trigonal Na$_{2}$La$_{4}$Ge$_{2}$Te$_{3}$ (No. 164) was studied in ML-DFT (r2SCAN), where its hole mass equals 1.04 m_e.
monoclinic MgLa$_{2}$IrO$_{6}$ (No. 14) was studied in ML-DFT (r2SCAN), where its hole mass equals 4.7 m_e.
Within ML-DFT (r2SCAN), GdHTe (P-6m2) is found to have a hole mass of 0.35 m_e.
orthorhombic TlH$_{2}$I (No. 59) was studied in ML-r2SCAN+rVV10, where its hole mass equals 0.68 m_e.